Surrogate-model predictions

Task: estimate the ML-estimated r²SCAN+rVV10 result for Pm-3m VIr3(100) on R-3m KSmS2(10-14) (remark: this method failed a lab check: work of separation).
Answer: interfacial work of separation 1.87 J m⁻²

Task: estimate the ML-estimated r²SCAN+rVV10 result for cubic ZnSe (111)A covered by trigonal CaZn$_2$As$_2$ (0001).
Answer: interfacial work of separation 0.83 J m⁻²

Q: What does ML-estimated r²SCAN+rVV10 give for cubic FeNi$_3$ (111) covered by hexagonal Re (0001)?
A: The interfacial work of separation is 4.89 J m⁻².

Q: What does ML-estimated r²SCAN+rVV10 give for C2 Ni5Ge3(100) on F-43m YPtSb(100) (remark: this method failed a lab check: work of separation)?
A: The interfacial work of separation is 2.6 J m⁻².

Task: estimate the ML-estimated r²SCAN+rVV10 result for P6/mmm NbAu2(10-10) on P6/mmm YGa2(0001).
Answer: interfacial work of separation 3.46 J m⁻²

Q: What does ML-estimated r²SCAN+rVV10 give for orthorhombic Ni$_3$B (001) covered by γ′-Cu$_3$Al (100)?
A: The interfacial work of separation is 3.9 J m⁻².

Q: What does ML-estimated r²SCAN+rVV10 give for tetragonal InGaSb$_2$ (100) [zincblende (110)] covered by orthorhombic Sc$_2$Se$_3$ (001)?
A: The interfacial work of separation is 0.47 J m⁻².

Task: estimate the ML-estimated r²SCAN+rVV10 result for tetragonal TlInSe$_2$ (100) covered by hexagonal MnTe (0001).
Answer: interfacial work of separation 0.36 J m⁻²

Task: estimate the ML-estimated r²SCAN+rVV10 result for Sb(0001) on Na2O(111) (antifluorite structure) (remark: this method failed a lab check: a work of adhesion's change between two substrates).
Answer: interfacial work of separation 0.34 J m⁻²

Task: estimate the ML-estimated r²SCAN+rVV10 result for a Cu (001) coating on Sr-terminated SrZrO$_3$ (101) (remark: this method failed a lab check: a work of adhesion's change between two substrates).
Answer: interfacial work of separation 0.98 J m⁻²

Task: estimate the ML-estimated r²SCAN+rVV10 result for orthorhombic KCuO$_2$ (110) covered by tetragonal TiH$_2$ (101) (remark: this method failed a lab check: work of separation).
Answer: interfacial work of separation 1.79 J m⁻²

Task: estimate the ML-estimated r²SCAN+rVV10 result for Pnma BaH2(001) on I-4 BPO4(100).
Answer: interfacial work of separation 0.72 J m⁻²

Task: estimate the ML-estimated r²SCAN+rVV10 result for hexagonal MnTe (10$\bar{1}$2) covered by cubic LaZn (110) (remark: this method failed a lab check: work of separation).
Answer: interfacial work of separation 1.36 J m⁻²

Q: What does ML-estimated r²SCAN+rVV10 give for tetragonal Hf$_5$Te$_4$ (100) covered by cubic CoSi (110)?
A: The interfacial work of separation is 1.47 J m⁻².

Task: estimate the ML-estimated r²SCAN+rVV10 result for cubic ThN (111) covered by cubic MgPd (111).
Answer: interfacial work of separation 3.13 J m⁻²

Q: What does ML-estimated r²SCAN+rVV10 give for wurtzite-derived Zn$_2$PN$_3$ (100) covered by orthorhombic MgTi$_2$O$_5$ (110)?
A: The interfacial work of separation is 1.42 J m⁻².

Q: What does ML-estimated r²SCAN+rVV10 give for trigonal SrMg$_2$Bi$_2$ (10$\bar{1}$1) covered by monoclinic Ni$_5$Ge$_3$ (100) (remark: this method failed a lab check: work of separation)?
A: The interfacial work of separation is 1.52 J m⁻².

Task: estimate the ML-estimated r²SCAN+rVV10 result for cubic CaO (100) covered by cubic V$_3$Sn (110) (remark: this method failed a lab check: work of separation).
Answer: interfacial work of separation 1.87 J m⁻²

Task: estimate the ML-estimated r²SCAN+rVV10 result for trigonal CaMg$_2$As$_2$ (0001) covered by cubic BaF$_2$ (111).
Answer: interfacial work of separation 1.2 J m⁻²

Q: What does ML-estimated r²SCAN+rVV10 give for orthorhombic SrN$_6$ (011) covered by hexagonal TaB$_2$ (10$\bar{1}$1) (remark: this method failed a lab check: work of separation)?
A: The interfacial work of separation is 0.68 J m⁻².

Q: What does ML-estimated r²SCAN+rVV10 give for orthorhombic HfSi (001) covered by tetragonal MoSi$_2$ (110)?
A: The interfacial work of separation is 3 J m⁻².

Task: estimate the ML-estimated r²SCAN+rVV10 result for L12 ScRh$_3$ (111) covered by monoclinic MoO$_2$ (010).
Answer: interfacial work of separation 2.85 J m⁻²

Q: What does ML-estimated r²SCAN+rVV10 give for body-centered tetragonal In (001) covered by cubic Nb$_3$Ge (100)?
A: The interfacial work of separation is 2.63 J m⁻².

Task: estimate the ML-estimated r²SCAN+rVV10 result for orthorhombic SrSn (111) covered by tetragonal Nb$_3$B$_2$ (100).
Answer: interfacial work of separation 2.29 J m⁻²

Q: What does ML-estimated r²SCAN+rVV10 give for a CuPd (110) coating on BaO (110) (remark: this method failed a lab check: a work of adhesion's change between two substrates)?
A: The interfacial work of separation is 1.36 J m⁻².

Task: estimate the ML-estimated r²SCAN+rVV10 result for tetragonal AgInSe$_2$ (101) covered by hexagonal WN (10$\bar{1}$2) (remark: this method failed a lab check: work of separation).
Answer: interfacial work of separation 2.39 J m⁻²

Task: estimate the ML-estimated r²SCAN+rVV10 result for tetragonal CdSnAs$_2$ (110) covered by orthorhombic K$_2$PtS$_2$ (001).
Answer: interfacial work of separation 0.28 J m⁻²

Task: estimate the ML-estimated r²SCAN+rVV10 result for orthorhombic Sr$_2$Sn (001) covered by D022 NbGa$_3$ (112) (remark: this method failed a lab check: work of separation).
Answer: interfacial work of separation 1.59 J m⁻²

Task: estimate the ML-estimated r²SCAN+rVV10 result for hexagonal MoS$_2$ (0001) covered by cubic La (110) (remark: this method failed a lab check: work of separation).
Answer: interfacial work of separation 1.22 J m⁻²

Q: What does ML-estimated r²SCAN+rVV10 give for monoclinic CaGa$_4$O$_7$ (20$\bar{1}$) covered by tetragonal MoSi$_2$ (101) (remark: this method failed a lab check: work of separation)?
A: The interfacial work of separation is 2.02 J m⁻².

Q: What does ML-estimated r²SCAN+rVV10 give for Pnma CaZrO3(010) on Fd-3m Mg2GeO4(110)?
A: The interfacial work of separation is 1.38 J m⁻².

Q: What does ML-estimated r²SCAN+rVV10 give for P6/mmm TiB2(10-11) on I4/mcm CuAl2(211)?
A: The interfacial work of separation is 2.86 J m⁻².